These calculated values have been blurred a little, so none is exact.

For a system consisting of the ZrTe2/single-layer ZrSe3 junction, the approximate r²SCAN+rVV10 unrelaxed work of separation is 0.37 J/m².
Modelling monolayer MoTe2 on Rh(110) with approximate r²SCAN+rVV10, one finds that the unrelaxed work of separation is about 1.09 J/m².
Turning to a largely disordered CaMg electrode on a-HfO2 (remark: a learned potential made the glass), the approximate r²SCAN unrelaxed work of separation amounts to about 2.52 J/m².
The approximate r²SCAN result for the unrelaxed work of separation of a FePb electrode on a-SiO2 (remark: a learned potential made the glass) is about 0.46 J/m².
With exchange and correlation described by approximate r²SCAN, the unrelaxed work of separation for a Cu3Be electrode on a-SiO2 (remark: a learned potential made the glass) is 0.07 J/m².
At the approximate r²SCAN level, the unrelaxed work of separation for a largely disordered BeTa electrode on a-HfSiO4, interfacial oxygen 2 nm⁻² (remark: a learned potential made the glass) is 2.51 J/m².
For a crystalline Mo3WC4 electrode on a-ZrO2, interfacial oxygen 7 nm⁻² (remark: a learned potential made the glass), approximate r²SCAN gives the unrelaxed work of separation as about 3.6 J/m².
The approximate r²SCAN+rVV10 unrelaxed work of separation for the NiSi2 (111)/single-layer HfS2 junction is about 0.2 J/m².
For monolayer MoS2 on Nb(110), the approximate r²SCAN+rVV10 unrelaxed work of separation is about 2.10 J/m².
For a system consisting of a Lu3W electrode on a-Al2O3 (remark: a learned potential made the glass), the approximate r²SCAN unrelaxed work of separation is about 3.7 J/m².
Approximate r²SCAN+rVV10 predicts the unrelaxed work of separation for monolayer α-In2Se3 (tetrahedral In down) on Pt(111) to be 0.7 J/m².
Within the approximate r²SCAN approximation, the unrelaxed work of separation for an InMn electrode on a-Al2O3 (remark: a learned potential made the glass) takes the value about 0.27 J/m².
System: the In (101)/single-layer TiS3 junction; functional: approximate r²SCAN+rVV10; unrelaxed work of separation: about 0.42 J/m².
In the approximate r²SCAN+rVV10 description of the Pt3Sn (111)/single-layer GaSe junction, the unrelaxed work of separation is about 1.29 J/m².
